monoclinic Hf<sub>2</sub>TiPd<sub>4</sub>Sn<sub>4</sub> [Pm]; ML-DFT (r2SCAN); magnetic moment 0.00 μ_B/atom
monoclinic KNpSiO<sub>5</sub> [C2/c]; ML-DFT (r2SCAN); energy separation to the next conduction band of the same spin 0.1 eV
cubic Zr<sub>3</sub>Ti<sub>4</sub>Zn<sub>16</sub>Ga [Pm-3m]; ML-DFT (r2SCAN); T<sub>vis</sub> of a 10 nm film 26 %
hexagonal Ta<sub>3</sub>CrCo<sub>6</sub>B<sub>2</sub> [P6<sub>3</sub>/mmc]; ML-r2SCAN+rVV10; E(lowest non-FM order) − E(FM) -10 meV per magnetic atom